Learned estimates of DFT results (not simulated directly)

When Na3Zn4InF12 in Pmc21 is calculated with ML-r2SCAN+rVV10, the estimated energy gap is 3.16 eV.
When Fe3S2F4 in Cmmm is calculated with ML-r2SCAN+U, the estimated energy gap is 0.43 eV.
We ran ML-r2SCAN on CaCoPt5As in Pmmm and found that its estimated energy gap is 0.00 eV.
When GaAsClF7 in I41/amd is calculated with ML-r2SCAN, the estimated energy gap is 3.78 eV.